Estimates for ideal, clean interfaces

formula; functional; remark; interfacial work of separation [J/m²]
rhodium (111) deposited on bismite-type bismuth oxide (−101); ML-estimated r2SCAN+rVV10; this method failed a lab check: a work of adhesion's change between two substrates; 1.15